All values below are estimates from a machine-learned model of what the named method would give, not calculations or measurements. Some random noise has been added.

In this work, the relaxed interfacial work of separation for TiAl(101) on Pd-terminated PdCoO₂(0001) with 8.8 carbon atoms per square nanometre trapped beneath the film (remark: not checked against measurements) at the ML-estimated DFT-r2SCAN level is 3.6 J m-2.
For reference, the ML-estimated r2SCAN+rVV10 relaxed separation work for the Ir(111)-on-LaPO₄(001) interface carrying 3.3 oxygen atoms per square nanometre (remark: this method failed a lab check: a work of adhesion's change between two substrates) is 0.9 J m-2.
The table lists the ML-estimated DFT-r2SCAN relaxed work of separation (cost per unit area of detaching the film, with the impurity on the more favourable face) for Pd(111) on MgAl₂O₄(001) with 3.1 aluminum atoms per square nanometre between them (remark: not checked against measurements) as 1.1 J m-2.
Turning to CaF₂(111) coated with TiAl(101), with 4.9 titanium atoms per square nanometre at the boundary (remark: this method failed a lab check: a work of adhesion's change between two substrates), the ML-estimated r2SCAN+rVV10 work of separation after relaxation amounts to 0.9 J m-2.
For a system consisting of the Pd(111)/baddeleyite-structured ZrO₂(1̄11) stack with sulfur at an areal density of 2.3 nm^-2 between the layers (remark: this method failed a lab check: a work of adhesion's change between two substrates), the ML-estimated r2SCAN+rVV10 work of adhesion (energy per area to part the interface into relaxed surfaces, leaving the impurity where the energy is lower) is 1.1 J m-2.
In the ML-estimated DFT-r2SCAN description of an overlayer of Ni(111) on baddeleyite-structured ZrO₂(001) with 2.5 atoms of sulfur per square nanometre at the buried interface (remark: not checked against measurements), the work of separation after relaxation is about 0.3 J m-2.
For a layer of Sn(100) on a substrate of V-terminated V₂AlC(0001) with nitrogen at a dose of 1.2e15 cm^-2 sandwiched between them (remark: not checked against measurements), we find the ML-estimated DFT-r2SCAN relaxed separation work to be 1.1 J m-2.
With ML-estimated r2SCAN+rVV10, the film-substrate work of separation (including relaxation, with the impurity remaining on the surface where it is more stable) for Cu(001) on TiO2-terminated BaTiO₃(001) with oxygen at 1/2 monolayer coverage where the two meet (remark: this method failed a lab check: a work of adhesion's change between two substrates) is about 0.9 J m-2.
The ML-estimated DFT-r2SCAN functional places the work of separation for Sn(100) on YF₃(001) with 10.3 atoms/nm² of oxygen trapped beneath the film (remark: not checked against measurements) at 0.9 J m-2.
